# Predictions of a model fitted to DFT for possibly hypothetical materials (not calculations)

crystal & symmetry & case & theory & remark & result \\
\hline
tetragonal Na7AcZr7Sc7TlS30 & P42mc & - & ML-HSE & - & predicted electronic band gap 1.95 eV \\
LaRu4B4 & P42/n & (001) surface & an ML model of the study of adsorption in HSE06+D4 (starting from r2SCAN's structures) & - & S adsorption energy (HSE06+D4) -2.86 eV \\
tetragonal BaSrHf2O6 & I-42m & neutral oxygen vacancy defect, under oxygen-rich conditions & ML-r²SCAN & - & energy of formation 7.15 eV \\
Ba3BiAlO6 & P21/c & (102) surface, from the bulk band edges & ML-r²SCAN & - & ionization potential 3.64 eV \\
tetragonal Na2ZnSnSe4(100) & I-4 & - & ML-r²SCAN & - & ionization potential 6.01 eV \\
orthorhombic CdSc4Ti(AsO4)6 & Imm2 & - & ML-r²SCAN & - & bulk modulus B_0 139 GPa \\
Pm-3m TmIn3(110) on F-43m YPtSb(110) & - & - & ML-r2SCAN+rVV10 & this method failed a lab check & work per unit area to separate the interface into two free surfaces 1.88 J/m² \\
amorphous As12Si4Se84 & - & - & an ML model of a learned potential & - & ρ 4.01 g/cm^3 \\
monoclinic CdCr2O7 & P21 & - & ML-r²SCAN & without LO-TO splitting & highest phonon wavenumber at q = 0 (without LO–TO splitting) 1056 1/cm \\
monoclinic HgV2S6 & C2/m & neutral sulfur vacancy defect, under sulfur-rich conditions & ML-r²SCAN & - & energy of formation 0.44 eV \\
Ga4GeAs2Se & I-42m & - & ML-r²SCAN & - & lattice contribution to the thermal conductivity at room temperature (directional average, single isotope per element, r2SCAN + BTE) 15.4 W/(m K) \\
orthorhombic Y2HfS5 & Pnma & neutral hafnium vacancy defect, under hafnium-rich conditions & ML-r²SCAN & - & energy of formation 7.61 eV \\
Ba0.5Pb0.5TiO3/KTa0.5Nb0.5O3 on PbZr0.25Sn0.75O3(001) & - & - & an ML model of a dielectric-dependent hybrid with spin–orbit coupling & this method failed a lab check & barrier height for holes going from Ba0.5Pb0.5TiO3 to KTa0.5Nb0.5O3 0.56 eV \\
Y3Ni4In2 & P21/c & - & ML-r2SCAN+rVV10 & - & bulk modulus B_0 96 GPa \\
CuNi5Os4 & C2/m & (101) surface & ML-r²SCAN & - & workfunction 5.21 eV \\
monoclinic TlBaSrYCu2O7 & Pm & - & ML-HSE & - & clamped-ion dielectric permittivity ε(∞) 4.78 \\